Estimates, from a fitted model

ML-estimated direct band gap [eV]:
Bi2Te2.64Se0.36 | 0.14
Cd3Te2Cl2 | 3.00
terbium(III) telluride (Tb2Te3) | 0.61
LaHf2AgI12 | 2.14
Sn0.88In0.12S | 1.30
Na2Cd0.2Zn0.8Ge2Se6 | 2.37
Cu2GeSeS2 | 1.43
MoS2Cl12 | 2.70
VNiO2 | 1.37
BaLa2Te4 | 1.47
Cs2AgBiBr1.51I4.49 | 2.06
Na2Ca2PdSe2O10 | 3.66
Tb2Pb2O7 (Fd-3m) | 2.58
K2BaMn2Cl8 | 5.27
SrSbO3 | 3.06
Zr0.05Hf0.95N1.33 | 1.77